# Values estimated by a neural network for known or invented materials (not simulated directly)

[ML-DFT (r2SCAN)] Gd3NiAlTe7 (P63, #173): hydrostatic bulk modulus = 42 GPa
[ML-DFT (r2SCAN)] PtCo3Al2 (P4/mmm, #123): elastic constant (C11) = 274 GPa
[ML-DFT (r2SCAN)] CaTcRuGe2 (I-4m2, #119): longitudinal sound speed = 5.03 km/s
[ML-HSE06 + spin-orbit coupling] interface of GaAs0.125Sb0.875 with GaAs0.1875Sb0.8125, pseudomorphic on GaAs(001): estimated second layer's gap = 0.583 eV